NaLiHfTeO₆ (R3, rhombohedral), T = 300 K
functional: ML-r²SCAN
phonon thermal conductivity: 5.7 W/m·K

Ca3ZnO4 (P-1), at 300 K
functional: ML-r²SCAN
phonon thermal conductivity: 3.9 W/m·K

NaTaC₄N₈ (Cmcm, orthorhombic), T = 300 K
functional: ML-r²SCAN
phonon thermal conductivity: 1.48 W/m·K

NaMg2RuH7 (P63/mmc), at 300 K
functional: ML-r²SCAN
phonon thermal conductivity: 6.7 W/m·K

MnFe2F6 (P42/mnm), at 300 K
functional: ML-r2SCAN+U
phonon thermal conductivity: 6.9 W/m·K

Ra₃Zr₂TiO₉ (P3̄m1, trigonal), T = 300 K
functional: ML-r²SCAN
phonon thermal conductivity: 5.0 W/m·K

CaMg₂As₂ (P3̄m1, trigonal), T = 300 K
functional: ML-r²SCAN
phonon thermal conductivity: 7.1 W/m·K

SrIn2(P2O7)2 (C2/c), at 300 K
functional: ML-r²SCAN
phonon thermal conductivity: 1.32 W/m·K

ordered Hg₀.₅Zn₀.₅Se₀.₅S₀.₅ (R3m, rhombohedral), T = 300 K
functional: ML-r²SCAN
phonon thermal conductivity: 1.58 W/m·K

Sr2CaSe3 (Pnma), at 300 K
functional: ML-r2SCAN+rVV10
phonon thermal conductivity: 5.1 W/m·K

Gd(SeO₃)Cl (Pnma, orthorhombic), T = 300 K
functional: ML-r²SCAN
phonon thermal conductivity: 1.69 W/m·K

Na9NpZn3F20 (P1), at 300 K
functional: ML-r²SCAN
phonon thermal conductivity: 1.07 W/m·K